Surrogate-model predictions for materials that may not exist.

When Cs2KMgF6 (Fm-3m) is calculated with ML-r²SCAN, the lowest plasmon is 1.2 eV.
We ran ML-r²SCAN on Sc3O2S2 (C2/m) and found that its lowest plasmon is 1.7 eV.
We ran ML-r²SCAN on CaAuIn (P-6m2) and found that its lowest plasmon is 9.3 eV.
We ran ML-r²SCAN on Ba25Sr6LaAg6Pt3 (P31m) and found that its lowest plasmon is 6.1 eV.
When Ni3CuAl3Ge2 (P-62m) is calculated with ML-r²SCAN, the lowest plasmon is 18.0 eV.
We ran ML-r²SCAN on SrCa2ScAg (P4/mmm) and found that its lowest plasmon is 7.9 eV.
When Ag5Ga4Al2 (C2/m) is calculated with ML-r²SCAN, the lowest plasmon is 11.7 eV.
We ran ML-r²SCAN on SrScAl4 (F-43m) and found that its lowest plasmon is 13.5 eV.
When ScGeGa2 (Cmcm) is calculated with ML-r²SCAN, the lowest plasmon is 15.3 eV.
When V4Co3Al16 (P4/mmm) is calculated with ML-r²SCAN, the lowest plasmon is 17.7 eV.
When Y6B4Pd3W5C7 (Pmmm) is calculated with ML-r²SCAN, the lowest plasmon is 17.8 eV.
We ran ML-r²SCAN on Ba4Re2GaSi5 (P-6m2) and found that its lowest plasmon is 11.8 eV.
When NdCoAl4 (Cmcm) is calculated with ML-r²SCAN, the lowest plasmon is 15.3 eV.
We ran ML-r²SCAN on Sc3Pd4Ge2 (C2/m) and found that its lowest plasmon is 13.3 eV.
We ran ML-r²SCAN on PtSb3In4 (Pm) and found that its lowest plasmon is 13.0 eV.
We ran ML-r²SCAN on MgPt6Si (P4/mmm) and found that its lowest plasmon is 21.5 eV.
We ran ML-r²SCAN on Hf2Cu3Rh3 (Immm) and found that its lowest plasmon is 12.4 eV.
When Hf10Bi7 (P-31m) is calculated with ML-r²SCAN, the lowest plasmon is 17.0 eV.
We ran ML-r²SCAN on Hf7Mg5Ag11Sn (Cmm2) and found that its lowest plasmon is 11.9 eV.
We ran ML-r²SCAN on Zr6MgSn (P-6m2) and found that its lowest plasmon is 15.7 eV.
We ran ML-r²SCAN on Ni2P9Pt4 (P-42m) and found that its lowest plasmon is 20.9 eV.
We ran ML-r²SCAN on Al3SiPd8Au10 (Pm-3) and found that its lowest plasmon is 17.0 eV.
When Ag3Au4Ga4 (P-1) is calculated with ML-r²SCAN, the lowest plasmon is 10.7 eV.
We ran ML-r²SCAN on Th6Mn3Cr2Pt6 (I4/mcm) and found that its lowest plasmon is 13.1 eV.